At the ML-HSE06 level, B<sub>28</sub>Pb<sub>3</sub> [P1, #1] shows an estimated band gap of 1.23 eV.

According to ML-r2SCAN, Li<sub>2</sub>Mo<sub>3</sub>O<sub>20</sub>Ti<sub>5</sub> [Pnc2, #30] (300 K) has an isotopically pure κ<sub>ph</sub> of 2.32 W m⁻¹ K⁻¹.

At the ML-r2SCAN level, HfCo deposited on amorphous HfO<sub>2</sub> (remark: a learned potential made the glass) shows an ideal work of separation with unrelaxed surfaces of 3.56 J m⁻².

At the ML-HSE06 level, the (10-14) face of LiO<sub>3</sub>Sb [R-3c, #167] (from the bulk band edges) shows a valence band maximum below the vacuum level of 9.20 eV.

According to ML-r2SCAN, HfPt9Zn2 [P21/m] has a bulk elastic modulus of 237 GPa.

At the ML-r2SCAN level, O in Ni at 800 K shows a grain boundary segregation free energy of -1.28 eV.

At the ML-HSE06 on a learned potential's paths level, oxygen vacancy hopping in C<sub>14</sub>H<sub>16</sub>O<sub>5</sub> [P-1, #2] (ion charge: -2, path: the easiest) shows a barrier height for migration of 1.05 eV.

According to ML-HSE06, the (011) face of BiCoO<sub>5</sub>Sn [C2/c, #15] (from the bulk band edges) has a valence band maximum below the vacuum level of 6.60 eV.

According to ML-r2SCAN, the (001) face of Hf<sub>2</sub>IrN<sub>2</sub> [P4/nmm, #129] has a γ<sub>surf</sub> of 1.50 J m⁻².

According to ML-r²SCAN+rVV10, two-layer DyOBr (remark: this method failed a lab check) has a work of separation of 0.270 J m⁻².

According to ML-r2SCAN, In<sub>4</sub>Nb [Im-3m, #229] has an enthalpy of formation of -0.06 eV/atom.

According to ML-r²SCAN, quasi-harmonic to first order, BaCdO<sub>2</sub> [R-3m, #166] has a direction-averaged linear expansion coefficient α<sub>L</sub>(300 K) computed with the r2SCAN functional of 13.7 ppm/°C.

At the ML-r2SCAN level, Sr15CaGe16O48 [Fm-3m] shows a CBM effective mass of 0.215 mₑ.

At the ML-r²SCAN+rVV10 level, amorphous W33P24Se23Te20 (remark: a learned potential made the glass) shows a modulus of elasticity of 55 GPa.

According to ML-r2SCAN, La6Sc2AlGa16Cu12Ge3 [I4/mmm] has an enthalpy of formation of -0.54 eV/atom.

According to ML-r2SCAN, MgO<sub>6</sub>Sc<sub>2</sub>Zr [R3, #146] (300 K) has an isotopically pure κ<sub>ph</sub> of 8.9 W m⁻¹ K⁻¹.